Surrogate-model predictions

| formula | case | method | migration barrier [eV] |
|---|---|---|---|
| CdTe | diffusion of interstitial vanadium, net charge 0 | ML-estimated r2SCAN meta-GGA | 0.81 |